Approximate values from a learned model for real and hypothetical materials (not simulated directly)

With ML-r²SCAN, we obtain for Co2Ni4Pt3 in C2/m, no. 12 a formation enthalpy of -0.07 eV per atom. With ML-r²SCAN, we obtain for BaIn2O4 in Pna2_1, no. 33 a static ε_r of 14.2. Calculations on a-Ge0.17Te0.24Se0.59 with ML-r²SCAN+rVV10 (remark: a learned potential made the glass) yield a density of 4.62 g/cm^3. Calculations on Y(0001)/1L-α-In2Se3 (tetrahedral In down) with ML-r²SCAN+rVV10 yield a rigid work of separation of 5.78 J/m². With ML-GGA-PBEsol, we obtain for Sr2PtGeO6 in Fm-3m an estimated bandgap of 0.04 eV. With ML-r²SCANh, we obtain for BaCaAl2CrO8 in Cm, no. 8 a formation enthalpy of -2.92 eV per atom. Calculations on C12H14N4O3 in P-1, no. 2 with ML-r²SCAN and r²SCAN+rVV10 yield a static ε_r of 4.15. With ML-r²SCAN, we obtain for FeZr2O6 in P-31m, no. 162 an elastic shear modulus of 82 GPa. With ML-r²SCAN, we obtain for ordered In0.5Ga0.5F2 in Cmcm, no. 63 an electronic contribution to the dielectric constant of 3.00. With ML-r²SCAN+rVV10 with HSE06 band edges, we obtain for PbS(100) with a SrSi6N8(010) overlayer a barrier height for holes going from SrSi6N8 to PbS of -1.43 eV. Calculations on C6H7BrClN in P-1, no. 2 with ML-HSE yield an estimated bandgap of 4.02 eV. With ML-r²SCAN+rVV10, we obtain for NbSe2/1L-WSSe (S side down) a rigid work of separation of 0.30 J/m². Calculations on substitutional boron on the silicon site (B_Si) in CaSiP2 in P4_12_12, no. 92 with an ML model of the study of a defect (r²SCAN, against HSE06's band edges) (remark: further charges may be stable) yield a defect formation energy (DFE) with E_F at the center of the band gap, under defect-favoring growth conditions of 1.75 eV. With ML-r²SCAN, we obtain for a-HfO2 with an IrSn metal gate (remark: a learned potential made the glass) an unrelaxed work of adhesion of 0.56 J/m². With ML-r²SCAN+rVV10 with HSE06 band edges, we obtain for monolayer ZrS3 on Cu3Au(111) (remark: this method failed a lab check) a φ_Bn of 0.12 eV. With an ML model of a learned potential, we obtain for a-Si0.76Mg0.24O1.76 a density of 2.33 g/cm^3. Calculations on HfTa2O7 in C2/m, no. 12 with ML-r²SCAN yield a hole mass of 3.21 m_0. Calculations on Ni2Ir in I4/mmm, no. 139 with ML-r²SCAN yield an unscreened plasma frequency of 6.38 eV. With ML-r²SCAN, we obtain for LaPtH3(110) in Pm-3m, no. 221 a workfunction of 3.23 eV. With ML-r²SCAN+rVV10, we obtain for CrO2(100) grown on Co2FeSi(100) (remark: this method failed a lab check) a work of separation of 3.49 J/m². Calculations on SbO2(OH)·H2O in Pc, no. 7 with ML-HSE yield an estimated bandgap of 4.27 eV. With ML-r²SCAN, we obtain for cadmium silicon diphosphide chalcopyrite an α_V/3 at room temperature of 5.0 10⁻⁶/K. Calculations on CuAu(101) deposited on baddeleyite-type ZrO2(001) with ML-r²SCAN+rVV10 with HSE06 band edges yield a φ_Bn of 1.46 eV. Calculations on a-Ge0.04Si0.17Te0.79 with ML-r²SCAN+D3 (remark: a learned potential made the glass) yield an energy of formation per atom of 0.06 eV per atom. Calculations on Rb6FeCo2O7 in P4_2/mnm, no. 136 with ML-r²SCAN+rVV10 yield an estimated bandgap of 1.25 eV. With ML-RPBE, we obtain for CoAu(0001) in P6/mmm, no. 191 a RPBE ΔE_ads(*H) of 0.13 eV. With ML-r²SCAN+rVV10, we obtain for BaSbS2F in P-1 a bulk modulus of 30.3 GPa. With ML-r²SCAN+rVV10, we obtain for C18H14F4Br2N2S2 in P-1, no. 2 a bulk modulus of 12.0 GPa. With ML-RPBE, we obtain for Fe3PtAg2(0001) in P-3m1, no. 164 a RPBE ΔE_ads(*O) of 1.81 eV. Calculations on Co3Rh2Pd in R32, no. 155 with ML-r²SCAN yield a bulk modulus of 211 GPa. Calculations on Ta2N(10-10) grown on CaCd2Sb2(0001) with ML-r²SCAN+rVV10 (remark: this method failed a lab check) yield a work of separation of 2.01 J/m². Calculations on the (0001) surface of vanadium diboride (VB2) in P6/mmm, no. 191 with ML-r²SCAN yield a surface formation energy of 3.09 J/m².